Machine-learning estimates, not calculations

| Crystal | Symmetry | System | Method | Remark | Result |
|---|---|---|---|---|---|
| ordered Hf0.5Zr0.5O2 | Pc, No. 7 | As–La complex (As_Zr–La_Hf), chemically ordered alloy | ML-predicted HSE | shallow levels aren't counted | charge-state transition level (+2/+1) referenced to the VBM 0.53 eV |
| 3C-silicon carbide | F-43m, No. 216 | Cl–Pt complex (Cl_C–Pt_Si) | ML-predicted HSE | shallow levels aren't counted | charge-state transition level (+1/0) referenced to the VBM 1.91 eV |
| silicon | - | Mg–F complex (Mg_Si–F_i) | ML-estimated HSE | shallow levels aren't counted | charge-state transition level (0/−1) referenced to the VBM 0.53 eV |
| germanium | - | Bi–Cu complex (Bi_Ge–Cu_i) | estimated HSE | shallow levels aren't counted | charge-state transition level (+2/0) under the CBM 0.14 eV |
| beta-gallium(III) oxide | - | Sn–N complex (Sn_Ga–N_i) | estimated HSE | - | Eb (Sn_Ga⁺¹ + N_i⁺² → (Sn_Ga-N_i)⁺³, energy released on pairing) -1.06 eV |
| alpha-SnO | P4/nmm | Mn on Sn's site next to Zr on Sn's site | ML-estimated HSE | - | Eb (Mn_Sn⁰ + Zr_Sn⁰ → (Mn_Sn-Zr_Sn)⁰, energy released on pairing) 0.15 eV |
| theta-aluminum oxide | - | Ga–Li complex (Ga_Al–Li_Al) | surrogate HSE | - | Eb (Ga_Al⁰ + Li_Al⁻² → (Ga_Al-Li_Al)⁻², energy released on pairing) -0.02 eV |
| monoclinic hafnia | - | N–vacancy complex (N_O–v_Hf) | estimated HSE | - | Eb (N_O⁻¹ + v_Hf⁻² → (N_O-v_Hf)⁻³, energy released on pairing) 1.37 eV |
| gallium(III) nitride | - | interstitial Ru diffusion, 4+ charge state | estimated HSE | - | migration barrier 2.27 eV |
| CaF2 | Fm-3m | Ba on Ca's site next to Sb on Ca's site | estimated HSE | shallow levels aren't counted | charge-state transition level (−1/−3) under the CBM 0.81 eV |
| monoclinic zirconium dioxide | P21/c, No. 14 | interstitial Cd diffusion, 2+ charge state | surrogate r²SCAN | - | migration barrier 2.34 eV |
| α-quartz silicon dioxide | P3221, No. 154 | Y–vacancy complex (Y_Si–v_Si) | ML-predicted HSE | - | Eb (EF = Ev + Eg/2, energy released on pairing) 3.12 eV |
| gallium(III) arsenide | - | Al–vacancy complex (Al_Ga–v_As) | estimated HSE | - | Eb (p-type limit, EF = Ev, energy released on pairing) 0.07 eV |
| aluminum nitride | - | P–S complex (P_N–S_N) | ML-predicted HSE | - | Eb (neutral pair from neutral constituents, energy released on pairing) 0.03 eV |
| ZrSiO4 | I41/amd | N migration by the interstitial mechanism, zircon-type, charge -1 | ML-estimated r²SCAN | - | migration barrier 1.19 eV |
| rhombohedral LaAlO3 | R-3c | Si on O's site next to Y on La's site | surrogate HSE | shallow levels aren't counted | charge-state transition level (0/−1) referenced to the VBM 3.32 eV |
| hexagonal boron nitride | - | Mg–vacancy complex (Mg_B–v_B) | estimated HSE | shallow levels aren't counted | charge-state transition level (−1/−2) referenced to the VBM 3.75 eV |
| rutile stannic oxide | P42/mnm, No. 136 | Ge–Cu complex (Ge_Sn–Cu_i) | ML-estimated HSE | - | Eb (neutral pair from neutral constituents, energy released on pairing) 0.35 eV |
| alpha-quartz germania | P3121, No. 152 | F–N complex (F_i–N_i) | ML-estimated HSE | - | Eb (F_i⁻¹ + N_i⁺¹ → (F_i-N_i)⁰, energy released on pairing) 2.07 eV |
| tetragonal STO | - | F–Li complex (F_O–Li_Ti) | ML-estimated HSE | - | Eb (Fermi level at the host's own trapped hole's level, energy released on pairing) 0.38 eV |
| bixbyite yttria | Ia-3, No. 206 | interstitial Co diffusion, 3+ charge state | ML-predicted r²SCAN | - | migration barrier 1.55 eV |